MoB on InGaP2(110)
functional: ML-DFT (r2SCAN)
specific interface energy γi: 1.62 J/m²

Ga₃Ir₈ in C2/m, monoclinic, (100) face
functional: ML-DFT (r2SCAN)
WF: 4.83 eV